V4Ni4B2O17 (I212121)
functional: ML-r²SCAN+U
formation enthalpy: -2.07 eV atom⁻¹